{"compound": "InP (110) contacted by VNi₂", "method": "ML-r2SCAN with HSE06 band edges", "remark": "this method failed a lab check", "electron injection barrier [eV]": 0.3}
{"compound": "a-Ge₀.₈Hf₀.₂O₂ on a 4H-SiC substrate", "method": "ML-r2SCAN with hybrid band edges", "remark": "a learned potential made the glass; this method failed a lab check", "band offset CBM(insulator) − CBM(semiconductor) [eV]": 0.3}
{"compound": "ZnO (0001̄) contacted by Ti₃AlC₂", "method": "ML-r2SCAN with HSE06 band edges", "remark": "this method failed a lab check", "electron injection barrier [eV]": -0.1}
{"compound": "AgCa₂F₈Hg", "space_group": "P4₂/mmc", "method": "ML-r2SCAN0", "ε(0)": 7}
{"compound": "BaO₈PtV₂", "space_group": "C2/m", "method": "ML-HSE06 hybrid DFT", "estimated bandgap [eV]": 3.2}
{"compound": "Cu₃S₂Te", "space_group": "Imm2", "system": "(0 0 1) facet", "method": "an ML model of the study of adsorption in HSE06+D4 (starting from r2SCAN+rVV10's structures)", "energy of adsorption of CO from the D4-corrected HSE06 hybrid functional [eV]": -0.5}
{"compound": "a-TiZnO₃ on an InGaSb₂ substrate", "method": "ML-r2SCAN with hybrid band edges", "remark": "a learned potential made the glass; this method failed a lab check", "band offset CBM(insulator) − CBM(semiconductor) [eV]": 1.9}
{"compound": "AcGaN₂", "space_group": "P3₁21", "method": "ML-DD-r2SCANH with spin-orbit coupling", "estimated bandgap [eV]": 3.4}
{"compound": "Fm-3m SrS(100) on P63/mmc WSe2(0001)", "method": "ML-r2SCAN+rVV10 with HSE06 band edges", "band offset VBM(film) − VBM(substrate) [eV]": -0.2}
{"compound": "Ag₂F₈SnSr", "space_group": "P2/m", "system": "(1 0 0) facet, from the bulk band edges", "method": "ML-r2SCAN meta-GGA", "ionization potential (IP) [eV]": 5.7}
{"compound": "film of cubic Mg₂Si (110) on hexagonal ZnO (112̄0)", "method": "ML-r2SCAN+rVV10", "remark": "this method failed a lab check", "interface separation energy [J m⁻²]": 1.7}
{"compound": "interface of Si with SiGe (9.375% Ge), pseudomorphic on Si₀.₂₅Ge₀.₇₅(001)", "method": "ML-HSE06+SOC", "remark": "this method failed a lab check", "band offset CBM(second layer) − CBM(first layer) [eV]": 0.1}
{"compound": "CrHf gate on a-ZrO₂, with 4.5 O/nm² at the interface", "method": "ML-r2SCAN meta-GGA", "remark": "a learned potential made the glass; this method failed a lab check", "metal gate effective work function [eV]": 3.6}
{"compound": "amorphous 64.1SiO₂-30.7La₂O₃-5.2ZnO (mol%)", "method": "ML-r2SCAN+rVV10", "remark": "a learned potential made the glass", "mass per unit volume [g/cc]": 4.6}
{"compound": "Sr2Al7Sn", "space_group": "P-4m2", "method": "ML-r2SCAN meta-GGA", "bulk elastic modulus [GPa]": 56}
{"compound": "CaSiAs2S6", "space_group": "P21/c", "system": "(011) surface", "method": "ML-r2SCAN meta-GGA", "surface energy per unit area [J m⁻²]": 0.2}
{"compound": "AlCMn₂", "space_group": "R3m", "method": "ML-r2SCAN meta-GGA", "E_f [eV per atom]": -0.2}
{"compound": "Pd₉Y", "space_group": "R3̄m", "system": "(011̄8) facet", "method": "ML-r2SCAN meta-GGA", "workfunction [eV]": 4.6}
{"compound": "Ag₂AlW₇Zn₁₄", "space_group": "R3m", "method": "ML-r2SCAN meta-GGA", "bulk resistivity at room temperature [uOhm cm]": 36}
{"compound": "SiTa₁₇Zn₁₁", "space_group": "Cm", "method": "ML-r2SCAN meta-GGA", "free-carrier plasma frequency [eV]": 2.3}
{"compound": "cubic Mo (111) on cubic Bi₁₂SiO₂₀ (110)", "method": "ML-r2SCAN+rVV10 with HSE06 band edges", "remark": "this method failed a lab check", "electron injection barrier [eV]": 1.0}
{"compound": "AsInNa₂Se₄", "space_group": "P2/m", "method": "ML-r2SCAN+rVV10", "electron effective mass [m0]": 0.26}
{"compound": "CuAu(101) on KCl(001) (rock salt structure)", "method": "ML-r2SCAN+rVV10 with HSE06 band edges", "electron injection barrier [eV]": 3.1}
{"compound": "P4132 Ta3Al2C(100) on Aea2 Si2CN4(100)", "method": "ML-r2SCAN+rVV10 with HSE06 band edges", "remark": "this method failed a lab check", "electron injection barrier [eV]": 2.9}
{"compound": "a-In₃Ge₃Te₉₄", "method": "ML-r2SCAN+rVV10", "remark": "a learned potential made the glass", "ΔE_form [eV per atom]": 0.1}
{"compound": "ErP2Sn", "space_group": "P63/mmc", "method": "ML-r2SCAN meta-GGA", "remark": "4f levels left out", "estimated bandgap [eV]": 0.0}
{"compound": "film of orthorhombic Ag₂GeS₃ (100) on hexagonal BeO (112̄0)", "method": "ML-r2SCAN+rVV10", "remark": "this method failed a lab check", "interface separation energy [J m⁻²]": 0.3}
{"compound": "film of monoclinic Nb₂Se (100) on tetragonal Sr₃SiO₅ (110)", "method": "ML-r2SCAN+rVV10", "remark": "this method failed a lab check", "interface separation energy [J m⁻²]": 1.0}
{"compound": "Ge₁₆LiP₃₁SZn₁₅", "space_group": "P1", "method": "ML-HSEsol", "estimated bandgap [eV]": 1.8}
{"compound": "AsNaO₈P₂", "space_group": "C2/m", "system": "(1 1 0) facet", "method": "ML-r2SCAN meta-GGA", "surface energy per unit area [J m⁻²]": 0.6}
{"compound": "PbGdZrNbO7", "space_group": "P41", "method": "ML-r2SCANh", "remark": "without LO-TO splitting", "highest-frequency Γ mode without LO–TO splitting [1/cm]": 845}
{"compound": "SiGe (100) contacted by NbRh₃", "method": "ML-r2SCAN meta-GGA", "areal energy density of the interface [J m⁻²]": -0.4}